Surrogate-model predictions

crystal & space group & system & theory & remark & result \\
\hline
zircon-type HfSiO$_4$ & - & substitutional Sn impurity at the Si site next to a substitutional Zn impurity at the Si site ($\mathrm{Sn_{Si}}$–$\mathrm{Zn_{Si}}$) & surrogate HSE06 & - & E$_b$ (neutral pair from neutral constituents, positive = bound) 0.25 eV \\
Si & - & substitutional Ag atom next to a substitutional In atom ($\mathrm{Ag_{Si}}$–$\mathrm{In_{Si}}$) & ML-HSE06 & - & E$_b$ (E$_F$ = E$_v$ + E$_g$/2, positive = bound) 0.97 eV \\
cubic BAs & F-43m & Be on B's site next to Mo on B's site & estimated HSE06 & shallow levels aren't counted & charge-state transition level (+/0) referenced to the VBM 0.91 eV \\
4H-SiC & - & substitutional Ba impurity at the Si site next to a substitutional vanadium impurity at the Si site & surrogate HSE06 & shallow levels aren't counted & charge-state transition level (+/0) referenced to the VBM 0.96 eV \\
bulk 2H-WSe$_2$ & - & $\mathrm{S_{i}}$ diffusion, q = -2 & surrogate r2SCAN & - & migration barrier 1.48 eV \\
GaN & - & substitutional Mg impurity at the Ga site next to the H interstitial ($\mathrm{Mg_{Ga}}$–$\mathrm{H_{i}}$) & ML-HSE06 & - & E$_b$ (neutral pair from neutral constituents, positive = bound) 4.18 eV \\
Si$_2$N$_2$O & Cmc2$_1$ & substitutional As impurity at the N site next to a substitutional Mg impurity at the Si site ($\mathrm{As_{N}}$–$\mathrm{Mg_{Si}}$) & ML-estimated HSE06 & shallow levels aren't counted & charge-state transition level (2+/+) referenced to the VBM 1.12 eV \\
rutile GeO$_2$ & P4$_2$/mnm & substitutional Zr impurity at the Ge site next to a substitutional Zr impurity at the Ge site ($\mathrm{Zr_{Ge}}$–$\mathrm{Zr_{Ge}}$) & surrogate HSE06 & - & E$_b$ ($\mathrm{Zr_{Ge}}$[0] + $\mathrm{Zr_{Ge}}$[0] → ($\mathrm{Zr_{Ge}}$–$\mathrm{Zr_{Ge}}$)[0], positive = bound) 0.1 eV \\
ZnSe & F-43m & S migration by the interstitial mechanism, zinc-blende, charge +1 & surrogate HSE06 & - & migration barrier 0.92 eV \\
h-BN & P6$_3$/mmc & substitutional C impurity at the B site next to a substitutional Sc impurity at the B site ($\mathrm{C_{B}}$–$\mathrm{Sc_{B}}$) & surrogate HSE06 & shallow levels aren't counted & charge-state transition level (−/2−) under the CBM 0.07 eV \\
zircon-type ZrSiO$_4$ & - & substitutional Li impurity at the Si site next to a substitutional N impurity at the O site ($\mathrm{Li_{Si}}$–$\mathrm{N_{O}}$) & ML-HSE06 & shallow levels aren't counted & charge-state transition level (3−/4−) referenced to the VBM 4.44 eV \\
monoclinic HfO$_2$ & - & substitutional K impurity at the Hf site next to a substitutional Sr impurity at the Hf site ($\mathrm{K_{Hf}}$–$\mathrm{Sr_{Hf}}$) & ML-estimated HSE06 & shallow levels aren't counted & charge-state transition level (−/3−) under the CBM 3.95 eV \\
monoclinic ZrO$_2$ & - & substitutional In impurity at the Zr site next to a substitutional Ta impurity at the Zr site ($\mathrm{In_{Zr}}$–$\mathrm{Ta_{Zr}}$) & ML-HSE06 & - & E$_b$ ($\mathrm{In_{Zr}}$[0] + $\mathrm{Ta_{Zr}}$[+] → ($\mathrm{In_{Zr}}$–$\mathrm{Ta_{Zr}}$)[+], positive = bound) 0.09 eV \\
ZrHfO$_4$ & Pc & substitutional Al impurity at the Hf site next to a substitutional B impurity at the Hf site ($\mathrm{Al_{Hf}}$–$\mathrm{B_{Hf}}$), atomically ordered alloy & ML-predicted HSE06 & shallow levels aren't counted & charge-state transition level (+/0) referenced to the VBM 0.76 eV \\
GaSb & - & Cu interstitial next to the Ni interstitial ($\mathrm{Cu_{i}}$–$\mathrm{Ni_{i}}$) & ML-estimated HSE06 & - & E$_b$ ($\mathrm{Cu_{i}}$[+] + $\mathrm{Ni_{i}}$[0] → ($\mathrm{Cu_{i}}$–$\mathrm{Ni_{i}}$)[+], positive = bound) 0.09 eV \\
hexagonal La$_2$O$_3$ & P$\bar{3}$m1 & substitutional S impurity at the O site next to the Cr interstitial ($\mathrm{S_{O}}$–$\mathrm{Cr_{i}}$) & ML-estimated HSE06 & shallow levels aren't counted & charge-state transition level (+/0) referenced to the VBM 3.66 eV \\
α-BeO & - & substitutional Ca impurity at the Be site next to a substitutional Sr impurity at the Be site ($\mathrm{Ca_{Be}}$–$\mathrm{Sr_{Be}}$) & estimated HSE06 & - & E$_b$ ($\mathrm{Ca_{Be}}$[0] + $\mathrm{Sr_{Be}}$[+] → ($\mathrm{Ca_{Be}}$–$\mathrm{Sr_{Be}}$)[+], positive = bound) 0.62 eV \\
corundum (Al$_2$O$_3$) & - & substitutional Si impurity at the Al site next to a substitutional Si impurity at the O site ($\mathrm{Si_{Al}}$–$\mathrm{Si_{O}}$) & ML-predicted HSE06 & shallow levels aren't counted & charge-state transition level (+/0) referenced to the VBM 3.73 eV \\
AlN & - & substitutional P impurity at the N site next to a substitutional Zr impurity at the Al site ($\mathrm{P_{N}}$–$\mathrm{Zr_{Al}}$) & ML-HSE06 & - & E$_b$ ($\mathrm{P_{N}}$[0] + $\mathrm{Zr_{Al}}$[+] → ($\mathrm{P_{N}}$–$\mathrm{Zr_{Al}}$)[+], positive = bound) 0.02 eV \\
zinc-blende SiGe & F-43m & B on Si's site next to Bi on Si's site, an ordered alloy & ML-estimated HSE06 & - & E$_b$ (E$_F$ = E$_v$ + E$_g$/2, positive = bound) 0.42 eV \\
rhombohedral AlLaO$_3$ & - & H interstitial next to the Mn interstitial ($\mathrm{H_{i}}$–$\mathrm{Mn_{i}}$) & ML-predicted HSE06 & - & E$_b$ ($\mathrm{H_{i}}$[+] + $\mathrm{Mn_{i}}$[+] → ($\mathrm{H_{i}}$–$\mathrm{Mn_{i}}$)[2+], positive = bound) 0.29 eV \\
MgO & Fm-3m & K on Mg's site next to N on O's site & estimated HSE06 & - & E$_b$ ($\mathrm{K_{Mg}}$[+] + $\mathrm{N_{O}}$[2+] → ($\mathrm{K_{Mg}}$–$\mathrm{N_{O}}$)[3+], positive = bound) 2.79 eV \\
cubic Y$_2$O$_3$ & Ia$\bar{3}$ & substitutional As impurity at the O site next to a substitutional N impurity at the O site ($\mathrm{As_{O}}$–$\mathrm{N_{O}}$) & estimated HSE06 & shallow levels aren't counted & charge-state transition level (+/0) referenced to the VBM 2.85 eV \\
hcp Co & - & diffusion of Co-site P via Co vacancies & ML-estimated r2SCAN & - & migration barrier 0.85 eV \\